Estimates for ideal, clean interfaces

tetragonal Ba2HfS4(110)/rhombohedral RbNdO2(10-14); ML-r²SCAN+rVV10; interface separation energy 0.7 J m⁻²
Pm-3n V3Sb(110) on P4/nmm LaCuOSe(102); ML-r²SCAN+rVV10 (remark: this method failed a lab check: work of separation); interface separation energy 2.7 J m⁻²
orthorhombic CaSO4(100)/orthorhombic Ag2GeS3(100); ML-r²SCAN+rVV10; interface separation energy 0.3 J m⁻²
orthorhombic CaTi2O4(001)/rhombohedral Al4C3(0001); ML-r²SCAN+rVV10 (remark: this method failed a lab check: work of separation); interface separation energy 1.6 J m⁻²
Im-3m W(110) on Pm-3m LaMg(100); ML-r²SCAN+rVV10; interface separation energy 2.7 J m⁻²
Fm-3m NaI(110) on F-43m ZnTe(110); ML-r²SCAN+rVV10; interface separation energy 0.5 J m⁻²
cubic HfN(100)/rhombohedral BaSnF6(11-20); ML-r²SCAN+rVV10 (remark: this method failed a lab check: work of separation); interface separation energy 2.8 J m⁻²
rhombohedral Al2O3(0001)/cubic Li2Se(111); ML-r²SCAN+rVV10; interface separation energy 1.3 J m⁻²
hexagonal HfB2(10-11)/cubic MgRh2O4(110); ML-r²SCAN+rVV10 (remark: this method failed a lab check: work of separation); interface separation energy 4.6 J m⁻²
orthorhombic Sr3Sn2O7(100)/orthorhombic Mg2SiO4(101); ML-r²SCAN+rVV10; interface separation energy 1.8 J m⁻²
orthorhombic Nb3B4(001)/cubic ScPt(110); ML-r²SCAN+rVV10; interface separation energy 3.5 J m⁻²
rock-salt ErAs(100)/cubic SrSe(100); ML-r²SCAN+rVV10 (remark: this method failed a lab check: work of separation); interface separation energy 0.5 J m⁻²
cubic TmMg(100)/orthorhombic AlGaN2(110) [wurtzite (10-10)]; ML-r²SCAN+rVV10 (remark: this method failed a lab check: work of separation); interface separation energy 3 J m⁻²
cubic MgAu(111)/orthorhombic La2TiO5(001); ML-r²SCAN+rVV10 (remark: this method failed a lab check: work of separation); interface separation energy 1.6 J m⁻²
Zn(0001)/rutile-structured ZnF2(110); ML-r²SCAN+rVV10 (remark: this method failed a lab check: a work of adhesion's change between two substrates); work of interfacial separation per unit area 0.5 J m⁻²
rhombohedral ZnPdF6(0001)/β-TeO3(0001); ML-r²SCAN+rVV10; interface separation energy 1.5 J m⁻²
hexagonal V2AlC(0001)/orthorhombic V6Si5(110); ML-r²SCAN+rVV10; interface separation energy 5.2 J m⁻²
cubic LaRh2(111)/rhombohedral La4Ti3O12(0001); ML-r²SCAN+rVV10 (remark: this method failed a lab check: work of separation); interface separation energy 1.9 J m⁻²
cubic Cs2TeCl6(110)/post-perovskite CaPtO3(110); ML-r²SCAN+rVV10; interface separation energy 0.7 J m⁻²
hexagonal Ti2AlC(0001)/4H SiC(0001)B; ML-r²SCAN+rVV10 (remark: this method failed a lab check: work of separation); interface separation energy 6.5 J m⁻²
tetragonal Zr5Te4(110)/tetragonal CaHCl(001); ML-r²SCAN+rVV10 (remark: this method failed a lab check: work of separation); interface separation energy 0.4 J m⁻²
cubic NiAl(110)/tetragonal Ta2B(001); ML-r²SCAN+rVV10; interface separation energy 3.9 J m⁻²
tetragonal Ca4As2O(001)/half-Heusler ZrCoBi(110); ML-r²SCAN+rVV10; interface separation energy 1.1 J m⁻²
orthorhombic GeF2(011)/cubic BaS(100); ML-r²SCAN+rVV10; interface separation energy 0.8 J m⁻²